Approximate values from a learned model for known or invented materials:

## NaBF₄(1 0 1) slab in Pnma, no. 62, from the bulk band edges
ML-r2SCAN results
valence band maximum below the vacuum level: 9.63 eV

## BaP₂O₆(1 0 0) slab in P2₁/c, no. 14, from the bulk band edges
ML-r2SCAN results
valence band maximum below the vacuum level: 7.31 eV

## ScO₂H(1 1 3) slab in P2₁/m, no. 11, from the bulk band edges
ML-HSE06 results
valence band maximum below the vacuum level: 7.02 eV

## lithium iron fluoride (LiFeF₄) in P2₁/c, no. 14, (0 1 0) surface plane, from the bulk band edges
ML-HSE06 results
valence band maximum below the vacuum level: 10.61 eV

## Ba₃NaSbO₆(0 0 1) slab in P1̄, no. 2, from the bulk band edges
ML-HSE06 results
valence band maximum below the vacuum level: 4.25 eV

## scandium selenide (ScSe₅) in P1̄, no. 2, (0 0 1) surface plane, from the bulk band edges
ML-r2SCAN results
valence band maximum below the vacuum level: 5.48 eV

## GaLiSeS(0 1 0) slab in Cc, no. 9, from the bulk band edges
ML-r²SCAN+rVV10 results
valence band maximum below the vacuum level: 6.35 eV

## SnRaTeO₆(112̄0) slab in P312, no. 149, from the bulk band edges
ML-r2SCAN results
valence band maximum below the vacuum level: 7.58 eV

## LaGeAs3 in P21/c, (10-1) surface, from the bulk band edges
ML-HSE06 results
valence band maximum below the vacuum level: 4.45 eV

## indium tantalum nitride (InTa₃N₆) in P2₁/m, no. 11, (0 1 1) surface plane, from the bulk band edges
ML-r2SCAN results
valence band maximum below the vacuum level: 5.82 eV

## LiLuCl4 in P21/c, (100) surface, from the bulk band edges
ML-r2SCAN results
valence band maximum below the vacuum level: 8.19 eV

## RbSeO₂F(2 1 0) slab in Pnma, no. 62, from the bulk band edges
ML-HSE06 results
valence band maximum below the vacuum level: 7.25 eV

## CuK₂As₄O₁₂(0 1 0) slab in Cc, no. 9, from the bulk band edges
ML-r2SCAN results
valence band maximum below the vacuum level: 7.50 eV

## InBiSeS₂(1 0 1̄) slab in P2₁/m, no. 11, from the bulk band edges
ML-HSE06 results
valence band maximum below the vacuum level: 6.23 eV

## In₂BiAsS₆(1 1 1̄) slab in Cm, no. 8, from the bulk band edges
ML-r²SCAN+rVV10 results
valence band maximum below the vacuum level: 5.88 eV

## SrMoF6 in R-3, (0001) surface, from the bulk band edges
ML-HSE06 results
valence band maximum below the vacuum level: 7.73 eV